1. amorphous Fe47Ni16Hf26B11: ML-r²SCAN (remark: a learned potential made the glass; the modulus is about 15% above a fully relaxed glass's) modulus of elasticity in tension 126 GPa
2. (110) CuGeSb$_2$ surface (space group No. 122): ML-r2SCAN+rVV10 surface energy γ 0.68 J m⁻²